Machine-learning estimates, not calculations

Within ML-estimated r²SCAN+rVV10, Si (111) on a CaWO4 (101) substrate is found to have a work of separation of 0.97 J/m².
Within ML-estimated r²SCAN+rVV10, TaNi3 (001) on a SrZn2P2 (10-11) substrate (remark: this method failed a lab check: work of separation) is found to have a work of separation of 1.88 J/m².
MgB2 (10-11) on an IrO2 (110) substrate was studied in ML-estimated r²SCAN+rVV10, where its work of separation equals 3.5 J/m².
Pnma K2SO4(100) on R-3m AgScO2(0001) was studied in ML-estimated r²SCAN+rVV10, where its work of separation equals 0.97 J/m².
Within ML-estimated r²SCAN+rVV10, LiI (100) on a TiCoSb (110) substrate is found to have a work of separation of 0.64 J/m².
Within ML-estimated r²SCAN+rVV10, SrHg (111) on a Ti2GaC (0001) substrate is found to have a work of separation of 2.25 J/m².
Within ML-estimated r²SCAN+rVV10, Pd2B (010) on a tetragonal MoO2 (001) substrate is found to have a work of separation of 1.74 J/m².
Within ML-estimated r²SCAN+rVV10, SnO2 (110) on a MnO2 (100) substrate is found to have a work of separation of 1.46 J/m².